Machine-learning estimates, not calculations

## ordered zinc blende Si0.5Ge0.5, Co_i diffusion, charge state 0
ML-r²SCAN results
migration barrier: 0.42 eV

## wurtzite beryllium monoxide, Cr_i diffusion, charge state 0
surrogate r²SCAN results
migration barrier: 1.09 eV

## bulk 2H-tungsten(IV) sulfide, Li_i diffusion, charge state +1
surrogate r²SCAN results
migration barrier: 0.76 eV

## SiC (P63mc), Mn migration by the interstitial mechanism, 4H, charge +3
ML-predicted r²SCAN results
migration barrier: 2.88 eV

## Y2O3 (Ia-3), N migration by the interstitial mechanism, bixbyite, charge +3
surrogate r²SCAN results
migration barrier: 1.03 eV

## zinc blende ZnS, lanthanum–vacancy pair moving on the zinc sublattice, charge state -1
estimated r²SCAN results
migration barrier: 1.8 eV

## α-quartz silicon(IV) oxide, F_i diffusion, charge state +1
estimated HSE results
migration barrier: 1.59 eV

## β-gallium sesquioxide, manganese–vacancy pair moving on the gallium sublattice, charge state +1
ML-estimated HSE results
migration barrier: 2.7 eV

## anatase titanium(IV) oxide, I_i diffusion, charge state +1
ML-estimated r²SCAN results
migration barrier: 1.05 eV

## AlN (P63mc), Te migration by the vacancy mechanism, wurtzite, on N's site, paired with a vacancy of N, charge -2
estimated r²SCAN results
migration barrier: 4.97 eV

## titanium(III) nitride, manganese–vacancy pair moving on the nitrogen sublattice
surrogate r²SCAN results
migration barrier: 3.53 eV

## diamond-cubic carbon, As_i diffusion, charge state 0
ML-predicted r²SCAN results
migration barrier: 4.21 eV

## Sc2O3 (Ia-3), Re migration by the interstitial mechanism, bixbyite, charge +3
estimated HSE results
migration barrier: 2.39 eV

## rock salt tantalum(IV) carbide, selenium–vacancy pair moving on the carbon sublattice
ML-predicted r²SCAN results
migration barrier: 4.01 eV

## zinc telluride, interstitial vanadium diffusion, charge state +2
surrogate HSE results
migration barrier: 1.29 eV

## cadmium(II) telluride, S_i diffusion, charge state 0
ML-estimated r²SCAN results
migration barrier: 0.63 eV